Estimated by a model fitted to DFT

ML-estimated r²SCAN+rVV10 run on Fm-3m LaSe(100)/P-3m1 Ag2F(10-10) interface finished: work of separation = 2.3 J/m²
ML-estimated r²SCAN+rVV10 run on P63/mmc Tm(0001) on F-43m YPtSb(110) (remark: this method failed a lab check: work of separation) finished: work of separation = 2.57 J/m²
ML-estimated r²SCAN+rVV10 run on R-3m LiRhO2(10-14)/P4_2/mnm MgF2(100) interface finished: work of separation = 0.92 J/m²
ML-estimated r²SCAN+rVV10 run on R-3m SrSn2As2(0001)/I4_1/amd CaCrO4(101) interface (remark: this method failed a lab check: work of separation) finished: work of separation = 0.33 J/m²
ML-estimated r²SCAN+rVV10 run on P6_3/mmc Cd(0001)/P4_2/mnm IrO2(100) interface finished: work of separation = 1.66 J/m²
ML-estimated r²SCAN+rVV10 run on Fm-3m InTe(100)/Pna2_1 BeSiN2(010) interface (remark: this method failed a lab check: work of separation) finished: work of separation = 0.71 J/m²
ML-estimated r²SCAN+rVV10 run on P4/mmm K2PdCl4(111)/P4/nmm CaHI(001) interface finished: work of separation = 0.16 J/m²
ML-estimated r²SCAN+rVV10 run on P2_1/c MoO2(10-1)/P6_3mc MoN(10-11) interface finished: work of separation = 2.82 J/m²